Approximate values from a learned model for known or invented materials (not first-principles results).

formula	functional	interfacial energy [J/m2]
indium triphosphide/boron arsenide (001)	ML-r2SCAN	0.76
gadolinium monosilicide/aluminum nitride (0001)	ML-r2SCAN	1.73
palladium monogermanide/zinc telluride (001)	ML-r2SCAN	0.87
Ti2Ga/InGaAs2(001)	ML-r2SCAN	0.23
VZn3 on Si(001), with segregated S	ML-r2SCAN	0.75
Y2Au/InGaAs2(110)	ML-r2SCAN	-1.55
V3Pt on BeTe(001)	ML-r2SCAN	1.44
WNi4/cadmium telluride (110)	ML-r2SCAN	1.25
Ti5Si3 on AlGaN2(10-10)	ML-r2SCAN	0.92
YCu2/H-terminated diamond(001)	ML-r2SCAN	1.27
palladium silicide/diamond(001)	ML-r2SCAN	4.61
Ti2AlN on ZnS(001)	ML-r2SCAN	-1.14
NbPd3 on 3C-SiC(110)	ML-r2SCAN	1.79
Y2In on InAs(110)	ML-r2SCAN	-1.72
CoPt/AlGaN2(10-10)	ML-r2SCAN	2.23
niobium nitride/silicon(111), with As segregation	ML-r2SCAN	0.40
diplatinum silicide/InAlAs2(001)	ML-r2SCAN	0.73
ZrPt3/germanium(110)	ML-r2SCAN	0.71
HfGe2 on GaN(000-1)	ML-r2SCAN	0.49
PdIn/zinc sulfide (001)	ML-r2SCAN	0.95
cadmium/indium phosphide (001)	ML-r2SCAN	0.52
RuZn3/cadmium telluride (110)	ML-r2SCAN	0.84
lanthanum disilicide/zinc oxide (000-1)	ML-r2SCAN	-4.02
Zr2Cu/zinc telluride (110)	ML-r2SCAN	0.02